Estimated by a model fitted to DFT

{"formula": "R-3m KYS2(0001) covered by I4/m Ga2Te5(100)", "xc": "ML-r2SCAN+rVV10", "work per unit area to separate the interface into two free surfaces [J m-2]": 0.29}
{"formula": "Fm-3m Th(100) on P42/nmc HfO2(001)", "xc": "ML-r2SCAN+rVV10", "remark": "this method failed a lab check: work of separation", "work per unit area to separate the interface into two free surfaces [J m-2]": 2.23}
{"formula": "Pm-3n Nb3Pt(100) covered by Fd-3m LaRh2(100)", "xc": "ML-r2SCAN+rVV10", "work per unit area to separate the interface into two free surfaces [J m-2]": 4.54}
{"formula": "P63mc MgTe(11-20) covered by P-3m1 BaMg2Sb2(0001)", "xc": "ML-r2SCAN+rVV10", "work per unit area to separate the interface into two free surfaces [J m-2]": 0.43}
{"formula": "P-4m2 InGaP2(001) [zincblende (100)] covered by Pm-3m NbRh3(100)", "xc": "ML-r2SCAN+rVV10", "remark": "this method failed a lab check: work of separation", "work per unit area to separate the interface into two free surfaces [J m-2]": 3.91}
{"formula": "Pm-3m YPt3(110) on P63/mmc Zr(0001)", "xc": "ML-r2SCAN+rVV10", "work per unit area to separate the interface into two free surfaces [J m-2]": 5.62}
{"formula": "P6/mmm NbAu2(11-20) covered by I4/m Ti5Se4(100)", "xc": "ML-r2SCAN+rVV10", "work per unit area to separate the interface into two free surfaces [J m-2]": 1.84}
{"formula": "Pnma CaTiO3(010) covered by P-43m Cu3NbSe4(100)", "xc": "ML-r2SCAN+rVV10", "work per unit area to separate the interface into two free surfaces [J m-2]": 1.01}
{"formula": "Fd-3m PrPt2(100) covered by Pnma Ir2Si(100)", "xc": "ML-r2SCAN+rVV10", "work per unit area to separate the interface into two free surfaces [J m-2]": 4.18}
{"formula": "R-3 ScCl3(0001) covered by Fddd TiSi2(001)", "xc": "ML-r2SCAN+rVV10", "remark": "this method failed a lab check: work of separation", "work per unit area to separate the interface into two free surfaces [J m-2]": 0.33}
{"formula": "P4/nmm PrOBr(001) on P63/mmc CaIn2P2(0001)", "xc": "ML-r2SCAN+rVV10", "work per unit area to separate the interface into two free surfaces [J m-2]": 0.46}
{"formula": "P42/mnm MoO2(001) on P-31m CdAs2O6(10-10)", "xc": "ML-r2SCAN+rVV10", "remark": "this method failed a lab check: work of separation", "work per unit area to separate the interface into two free surfaces [J m-2]": 3.05}
{"formula": "F-43m AlP(110) on Immm LiC(011)", "xc": "ML-r2SCAN+rVV10", "work per unit area to separate the interface into two free surfaces [J m-2]": 0.72}
{"formula": "P63/mmc Zr(10-11) covered by Pm-3m TmMg(100)", "xc": "ML-r2SCAN+rVV10", "work per unit area to separate the interface into two free surfaces [J m-2]": 2.57}
{"formula": "Mg(0001) on a Ni2Si(101) substrate", "xc": "ML-r2SCAN+rVV10", "remark": "this method has passed no lab check, and failed one on pairs that react", "reversible work per unit area to separate the interface into two free surfaces [J m-2]": 2.52}
{"formula": "P42/ncm AuI(001) covered by I4/mmm SrGa4(112)", "xc": "ML-r2SCAN+rVV10", "remark": "this method failed a lab check: work of separation", "work per unit area to separate the interface into two free surfaces [J m-2]": 0.37}
{"formula": "F-43m GaAs(110) on P4/nmm LaCuOS(102)", "xc": "ML-r2SCAN+rVV10", "work per unit area to separate the interface into two free surfaces [J m-2]": 0.84}
{"formula": "La(111) on a PbF2(111) substrate", "xc": "ML-r2SCAN+rVV10", "remark": "this method failed a lab check: a work of adhesion's change between two substrates", "reversible work per unit area to separate the interface into two free surfaces [J m-2]": 2.67}
{"formula": "R-3m RbLaO2(10-14) covered by Pnma Sb2S3(100)", "xc": "ML-r2SCAN+rVV10", "work per unit area to separate the interface into two free surfaces [J m-2]": 0.42}
{"formula": "Cmce P(010) covered by Pm-3m NdCd(100)", "xc": "ML-r2SCAN+rVV10", "remark": "this method failed a lab check: work of separation", "work per unit area to separate the interface into two free surfaces [J m-2]": 2.22}
{"formula": "Immm K2PtS2(011) covered by P42/mmc PtS(100)", "xc": "ML-r2SCAN+rVV10", "work per unit area to separate the interface into two free surfaces [J m-2]": 1.27}
{"formula": "P-3m1 Ag2F(01-11) covered by P63/mmc Hf(10-11)", "xc": "ML-r2SCAN+rVV10", "work per unit area to separate the interface into two free surfaces [J m-2]": 3.83}
{"formula": "I4/mmm Gd2BiO2(001) on R-3m YOF(01-12)", "xc": "ML-r2SCAN+rVV10", "remark": "this method failed a lab check: work of separation", "work per unit area to separate the interface into two free surfaces [J m-2]": 1.59}
{"formula": "Pnma BiCuS2(001) covered by P4/nmm TmOI(001)", "xc": "ML-r2SCAN+rVV10", "work per unit area to separate the interface into two free surfaces [J m-2]": 0.25}
{"formula": "R-3m Al4C3(0001) covered by I41/amd ZrSiO4(100)", "xc": "ML-r2SCAN+rVV10", "work per unit area to separate the interface into two free surfaces [J m-2]": 0.99}
{"formula": "Pb(001) on a baddeleyite-type ZrO2(111) substrate", "xc": "ML-r2SCAN+rVV10", "remark": "this method failed a lab check: a work of adhesion's change between two substrates", "reversible work per unit area to separate the interface into two free surfaces [J m-2]": 0.42}
{"formula": "P-3m1 Ta2C(0001) covered by I-42m V3S(110)", "xc": "ML-r2SCAN+rVV10", "work per unit area to separate the interface into two free surfaces [J m-2]": 3.86}
{"formula": "P-3m1 SrMg2Sb2(10-11) covered by Pa-3 MgSe2(100)", "xc": "ML-r2SCAN+rVV10", "work per unit area to separate the interface into two free surfaces [J m-2]": 0.56}
{"formula": "Pt(111) on Ti-ended Ti2SnC(0001) (211 MAX structure)", "xc": "ML-r2SCAN+rVV10", "remark": "this method has passed no lab check, and failed one on pairs that react", "reversible work per unit area to separate the interface into two free surfaces [J m-2]": 6.09}
{"formula": "Fd-3m C(111) covered by Fm-3m MnO(100)", "xc": "ML-r2SCAN+rVV10", "work per unit area to separate the interface into two free surfaces [J m-2]": 1.53}
{"formula": "P63mc MoN(10-10) on Fm-3m CaSe(100)", "xc": "ML-r2SCAN+rVV10", "remark": "this method failed a lab check: work of separation", "work per unit area to separate the interface into two free surfaces [J m-2]": 0.83}
{"formula": "Fd-3m LaPt2(100) covered by Fm-3m Pb(100)", "xc": "ML-r2SCAN+rVV10", "work per unit area to separate the interface into two free surfaces [J m-2]": 1.7}